{"compound": "Ag3In/ZnS (110) stack", "method": "ML-r2SCAN with HSE06 band edges", "remark": "this method failed a lab check", "ΦBn [eV]": 1.64}
{"compound": "Li2CdSiSe4", "space_group": "Pc", "method": "ML-hybrid DFT (HSE06)", "estimated energy band gap [eV]": 3.38}
{"compound": "Pt3Sn/Si (110) stack", "method": "ML-r2SCAN with HSE06 band edges", "remark": "this method failed a lab check", "ΦBn [eV]": 0.66}
{"compound": "CuAu (101)–TiSi-terminated Ti5Si3 (10−11) (Mn5Si3 structure) interface", "method": "ML-r2SCAN+rVV10", "remark": "this method failed a lab check", "work of interfacial separation per unit area [J/m²]": 2.99}
{"compound": "two-layer La2SnI2 (bulk space group 166)", "method": "ML-r2SCAN+rVV10", "remark": "this method failed a lab check", "separation work [J/m²]": 0.203}
{"compound": "TlAu31S16", "space_group": "R-3m", "method": "ML-DFT (r2SCAN)", "remark": "without LO-TO splitting", "ω_max(Γ) [1/cm]": 398}
{"compound": "melt-quenched amorphous In–Ge–As–Se (16 at.% In, 17 at.% Ge, 4 at.% As and 63 at.% Se)", "method": "ML-r2SCAN+rVV10", "remark": "a learned potential made the glass", "mass per unit volume [g/cm^3]": 4.77}
{"compound": "Hf2Ga3/Si (110) stack, with Pt segregated at the interface", "method": "ML-r2SCAN with HSE06 band edges", "remark": "this method failed a lab check", "ΦBn [eV]": 0.54}
{"compound": "amorphous Ti55Al34Hf11 oxide", "method": "ML-r2SCAN+rVV10", "remark": "a learned potential made the glass", "modulus of elasticity in tension [GPa]": 141}
{"compound": "melt-quenched amorphous Ge–Sb–Te (31 at.% Ge, 23 at.% Sb and 46 at.% Te)", "method": "ML-r2SCAN+rVV10", "remark": "a learned potential made the glass", "E_form [eV atom⁻¹]": 0.07}
{"compound": "amorphous Si0.9Ti0.1O1.55 on GaN", "method": "ML-r2SCAN with hybrid band edges", "remark": "a learned potential made the glass; this method failed a lab check", "conduction-band offset ΔEc (Si0.9Ti0.1O1.55 relative to GaN) [eV]": 3.10}
{"compound": "Na2Tm2US6", "space_group": "P1", "method": "ML-hybrid DFT (HSE06)", "remark": "4f levels left out", "estimated energy band gap [eV]": 2.59}
{"compound": "Nb4SiC2(21-30) surface", "space_group": "P6_3/mmc", "method": "ML-RPBE", "chlorine adsorption energy calculated with the RPBE functional [eV]": -2.31}
{"compound": "BeSiN2", "space_group": "P21/c", "system": "(010) surface", "method": "an ML model of the study of adsorption in HSE06+D4 (starting from r2SCAN's structures)", "adsorption energy of sulfur from HSE06 with the D4 dispersion correction [eV]": 0.20}
{"compound": "Ca3NiZn2", "space_group": "Pnma", "method": "ML-DFT (r2SCAN)", "ΔEf [eV atom⁻¹]": -0.19}
{"compound": "Nd3GaGe5Pd2Rh2", "space_group": "P-31m", "method": "ML-r2SCAN+rVV10", "ΔEf [eV atom⁻¹]": -0.87}
{"compound": "Al2SiO5", "space_group": "Pnnm", "system": "cobalt substituting for aluminum", "method": "ML-r2SCAN with HSE06 band edges", "remark": "further charges may be stable", "transition level ε(+/0) measured from the VBM [eV]": 1.23}
{"compound": "GeS2", "space_group": "I-42d", "system": "aluminum substituting for germanium", "method": "ML-hybrid DFT (HSE06)", "remark": "further charges may be stable", "transition level ε(0/−) measured from the VBM [eV]": 0.63}
{"compound": "Zr2PS2 bilayer", "method": "ML-r2SCAN+rVV10", "remark": "this method failed a lab check", "separation work [J/m²]": 0.327}
{"compound": "LaB6/Si (111) stack, with Al segregated at the interface", "method": "ML-r2SCAN with HSE06 band edges", "remark": "this method failed a lab check", "ΦBn [eV]": 0.57}
{"compound": "amorphous Ge46S26Se28", "method": "ML-r2SCAN+rVV10", "remark": "a learned potential made the glass", "mass per unit volume [g/cm^3]": 4.13}
{"compound": "W", "space_group": "Pm-3n", "system": "dilute Ga solute", "method": "ML-DFT (r2SCAN)", "enthalpy of dissolution of the solute from its elemental form [eV]": 0.50}
{"compound": "MoSi2-type OsAl2 (101) on orthorhombic GeAsSe (001)", "method": "ML-r2SCAN+rVV10 with HSE06 band edges", "valence band offset ΔEv (positive if lower in GeAsSe) [eV]": 1.11}
{"compound": "Nb3SI7(10-10) surface", "space_group": "P6_3mc", "method": "an ML model of the study of adsorption in HSE06+D4 (starting from r2SCAN+rVV10's structures)", "adsorption energy of hydrogen from HSE06 with the D4 dispersion correction [eV]": 0.43}
{"compound": "hexagonal MoS2 (0001)/tetragonal TaO2 (100)", "method": "ML-r2SCAN+rVV10", "remark": "this method failed a lab check", "interface separation energy [J/m²]": 0.29}
{"compound": "Ni (001)–ZnWO4 (010) (wolframite structure) interface", "method": "ML-r2SCAN+rVV10", "remark": "this method failed a lab check", "work of interfacial separation per unit area [J/m²]": 1.33}
{"compound": "K2ScSi4O10F", "space_group": "I4/m", "method": "ML-DFT (r2SCAN)", "static relative permittivity": 6.39}
{"compound": "amorphous Sn68Li32 oxide", "method": "ML-r2SCAN with HSE06's shift", "remark": "a learned potential made the glass; this method failed a lab check", "estimated Tauc-plot optical bandgap [eV]": 2.61}
{"compound": "KGaAs4", "space_group": "Pnma", "system": "As on Ga's site, in the growth that favours it most", "method": "ML-r2SCAN+rVV10 with HSE06 band edges", "remark": "further charges may be stable", "defect formation energy at mid-gap [eV]": 0.96}
{"compound": "Mn3V6GeTe2F19", "space_group": "C2", "method": "ML-r2SCAN+U", "remark": "without LO-TO splitting", "ω_max(Γ) [1/cm]": 503}
{"compound": "CaSr3O7", "space_group": "Pnma", "method": "ML-hybrid DFT (HSE06)", "estimated energy band gap [eV]": 4.79}
{"compound": "Cs8BeZn7Sb2Se9", "space_group": "P1", "method": "ML-DFT (r2SCAN)", "ε∞": 5.04}